Estimated by a model fitted to DFT

We ran surrogate HSE06 on Lu occupying one Al site adjacent to one Fe atom in place of a host Al atom in α-Al2O3 (R-3c) (remark: shallow levels aren't counted) and found that its transition level below conduction band (-1/-2) is 0.8 eV. When Ga on the O site adjacent to the vanadium interstitial in monoclinic Ga2O3 is calculated with ML-HSE (remark: shallow levels aren't counted), the Ec − ε(5+/3+) is 2.34 eV. We ran surrogate HSE06 on tungsten in place of one hafnium atom beside an arsenic atom occupying a hafnium site in ferroelectric orthorhombic HfO2 (remark: shallow levels aren't counted) and found that its E_C − ε(-3/-4) is 0.87 eV. We ran ML-predicted HSE06 on the N monovacancy immediately neighbouring interstitial K in wurtzite GaN (remark: shallow levels aren't counted) and found that its ε(+2/+1) measured down from the conduction band edge is 0.85 eV.